Rough figures, taken from calculations and perturbed at random.

In approximate DFT (r2SCAN), the Q_d associated with migration of the Ge(Al)–V(Al) pair in Al is about 1.36 eV.
The approximate hybrid DFT (HSE06) value of the trap depth E_c − E_t (0/+) for the beryllium–silicon complex (Be(Al)–Si(Al)) in aluminum nitride AlN is about 5.37 eV.
For the Schottky barrier height for holes for Fd-3m YIr2(100) on I-42m Cu2ZnGeSe4(001) (remark: this method failed a lab check: a barrier's change between two metals on one substrate), the approximate r²SCAN+rVV10 with HSE06 band edges value is about 0.4 eV.
In approximate DFT (r2SCAN), the grain boundary segregation energy per defect associated with the B-doped Ir Σ3(112) grain boundary (interstitial site 1, 2-fold supercell) is -1.57 eV.
System: the trigonal BaZnO₂ (0001)/orthorhombic ScAlN₂ (100) [wurtzite (11-20)] interface; functional: approximate r²SCAN+rVV10 with HSE06 band edges; band offset CBM(film) − CBM(substrate): -0.81 eV.
Q: What is the approximate hybrid DFT (HSE06) binding energy (positive means attraction) for neutral pair from neutral constituents for La on Al's site next to Zr on Al's site in α-Al2O3 (R-3c)? A: 0.01 eV.
Method: approximate r²SCAN with hybrid band edges; property: electron tunneling barrier; structure: an a-Ti₀.₈Hf₀.₂O₁.₂₂N₀.₅₂ gate dielectric on GaN (remark: a learned potential made the glass; this method failed a lab check: barrier for electrons); value: 0.05 eV.
The approximate DFT (r2SCAN) prediction for the energy of the highest saddle point for an impurity jump of migration of the Hf(Ga)–V(Ga) pair in gallium nitride GaN (doubly negative) is 2.01 eV.
Modelling the Hg₀.₃₇₅Zn₀.₀₆₂₅Cd₀.₅₆₂₅Se/GaSb heterojunction, strained to GaSb (110) (remark: this method failed a lab check: barrier for electrons) with approximate HSE06 + spin-orbit coupling, one finds that the band offset CBM(second layer) − CBM(first layer) is 1.19 eV.
Turning to the Ti₂N/6H-SiC (0001) interface (remark: this method failed its lab check), the approximate r²SCAN with HSE06 band edges Schottky barrier height for holes amounts to 1.83 eV.
For the 3D migration energy barrier E_m for migration of the Se(Si)–V(Si) pair in Si (singly positive, unpaired electrons: 1) (remark: The lowest form's or the saddle's largest moves, in the smaller cell and then in HSE06, add up to over 0.8 Å, so HSE06's value is less sure), the approximate DFT (r2SCAN) value is 1.50 eV.
Using approximate hybrid DFT (HSE06), we find that the binding energy (positive means attraction) for neutral pair from neutral constituents for the vacancy–hydrogen complex (V(B)–Hᵢ) in hexagonal BN (remark: v_B can rearrange into a lower defect) is 5.33 eV.
